Yb3InRh6 in R-3 | ML-r²SCAN | incompressibility: 141 GPa
Sb3Ni12Mn in P4/mmm, #123 | ML-r²SCAN | plasma frequency: 2.74 eV